Estimates, from a fitted model

# ML-estimated formation enthalpy [eV/atom]; ML-estimated coefficient of thermal conductivity [W/(m K)]; ML-estimated compression modulus [GPa]
Sr6V4Ge3S3O28 = -2.52, 1.40, 74
MgSi2O5 = -3.14, 5.7, 172
CeSiS4 = -1.56, 1.62, 52
Ge4Pd = -0.17, 19.8, 103
Eu0.52Ba0.48O (Fm-3m) = -3.07, 1.83, 87
CsGaH4 (cesium gallium hydride) = -0.25, 1.77, 9.2
Ba6Nb3Bi6SbO25 = -2.37, 0.81, 76
WS3 (tungsten trisulphide) = -0.53, 8.4, 27.6
K3ErBr6 = -2.11, 0.80, 13.9
Cr3As (chromium arsenide) = -0.25, 6.4, 126
OsAs (osmium arsenide) = -0.10, 10.4, 215
PrOF = -4.16, 4.90, 122
Na2AgF4 (sodium silver fluoride) = -2.23, 1.89, 43.2
NbP2 (P4/nmm) = -0.77, 18.2, 179
Na2TiO3 (sodium titanium oxide) = -2.68, 2.85, 65
intermetallic La3Cu22 = -0.09, 39.9, 99
Gd2.84Ti0.16In5O12 (gadolinium titanium indium oxide) = -2.65, 3.80, 158
Cr0.0268Ir0.6432S2 = -0.48, 9.3, 113
BaSc2Si2O8 = -3.56, 2.85, 107
intermetallic Ga3Au = -0.16, 32.1, 81
Mg3Ga3Sb5 (magnesium gallium antimonide) = -0.29, 3.76, 46.1
HoO3 (holmium oxide) = -2.47, 2.63, 125
intermetallic AgAlIn2 = -0.03, 58, 59
intermetallic In1.13Pd0.87 = -0.59, 49.5, 108